Rough figures, taken from calculations and perturbed at random.

As for GaAs/Si0.03125Ge0.96875 on GaAs(110), the valence-band edge of GaAs above that of Si0.03125Ge0.96875 with approximate HSE06+SOC comes out at -0.48 eV.
Going by approximate HSE06+SOC, the valence-band edge of Al0.5625Ga0.4375As0.375Sb0.625 above that of Al0.4375Ga0.5625Sb for the junction between Al0.5625Ga0.4375As0.375Sb0.625 and AlxGa1−xSb (x = 0.4375) (substrate: GaSb(110)) should be -0.2 eV.
The short answer is that the approximate HSE06+SOC valence-band edge of InAs0.5625P0.4375 above that of In0.8125Al0.1875As for the junction between InAs1−xPx (x = 0.4375) and InxAl1−xAs (x = 0.8125) (substrate: InP0.75Sb0.25(001)) is -0.28 eV.
Turning to MgS0.875Se0.0625Te0.0625/Zn0.9375Mg0.0625Se on GaAs(001), the approximate HSE06+SOC valence-band edge of MgS0.875Se0.0625Te0.0625 above that of Zn0.9375Mg0.0625Se amounts to about -0.68 eV.
